Output of a DFT surrogate for materials that may not exist (not calculations)

At the ML-r²SCAN+rVV10 level, a hexagonal praseodymium(0001)/rhombohedral ZnPtF6(01-12) junction (remark: this method failed a lab check) shows a work of separation of 6.0 J/m2.

At the ML-r²SCAN+rVV10 level, a hexagonal magnesium(0001)/orthorhombic niobium monoboride (010) junction, fit 3 (remark: this method failed a lab check) shows a work of separation of 2.7 J/m2.

According to ML-r²SCAN+rVV10, P4/nmm LiOH(001) on I-42d CdSiAs2(110) (remark: this method failed a lab check) has a work of separation of 0.2 J/m2.

At the ML-r²SCAN+rVV10 level, a cubic iridium(100)/orthorhombic silicon disulfide (110) junction (remark: this method failed a lab check) shows a work of separation of 1.5 J/m2.